ML estimates for possibly hypothetical materials (not calculations)

[ML-r2SCAN+rVV10] K₂Te(110)/TlInSe₂(110) interface: interface dipole (ID) = -0.6 eV